# Learned estimates of DFT results for possibly hypothetical materials (not simulated directly)

When glassy Ge$_{57}$As$_{9}$S$_{24}$Se$_{10}$ is calculated with ML-DFT (r2SCAN) (remark: a learned potential made the glass), the total dielectric constant (electronic + ionic) is 20.2.

When interstitial Sr in Sr2O(CLi2) (space group R-3m) is calculated with ML-hybrid DFT (HSE06) (remark: further charges may be stable), the charge-state transition level (0/+1) referenced to the VBM is 1.42 eV.

When amorphous SiO$_{2}$ with a Sr$_{3}$Ir metal gate is calculated with ML-DFT (r2SCAN) (remark: a learned potential made the glass; this method failed a lab check), the gate electrode EWF is 2.86 eV.

When the LiGdBe$_{10}$Se$_{4}$S$_{8}$ (210) surface (space group P1, no. 1) is calculated with ML-r2SCAN+rVV10, the specific surface energy is 0.72 J/m^2.

We ran ML-r2SCAN+U on Ca$_{2}$Ta$_{5}$TlTeO$_{18}$ (space group P$\bar{1}$, no. 2) (remark: without LO-TO splitting) and found that its highest Γ-point phonon frequency is 928 cm^-1.

When the R$\bar{3}$c Ga$_{2}$O$_{3}$(01$\bar{1}$2)/I4$_{1}$/a CaWO$_{4}$(101) interface is calculated with ML-r2SCAN+rVV10 with HSE06 band edges, the valence-band edge of Ga$_{2}$O$_{3}$ above that of CaWO$_{4}$ is 0.23 eV.

We ran ML-hybrid DFT (HSE06) on nitrogen substituting for selenium in Sr$_{6}$SeS$_{5}$ (space group C2/m, no. 12) (remark: further charges may be stable) and found that its charge-state transition level (-1/0) referenced to the VBM is 1.69 eV.

We ran ML-HSE06+SOC on In0.1875Al0.0625Ga0.75N/In0.125Al0.375Ga0.5N on GaN(0001) (remark: this method failed a lab check) and found that its valence-band edge of In$_{0.1875}$Al$_{0.0625}$Ga$_{0.75}$N above that of In$_{0.125}$Al$_{0.375}$Ga$_{0.5}$N is 0.27 eV.